Rough figures, taken from calculations and perturbed at random

crystal  system  functional  pair binding energy at total charge -2 [eV]
monoclinic HfO2  single Sn atom replacing Hf immediately neighbouring the Ba-on-Hf substitution  approximate HSE06  0.6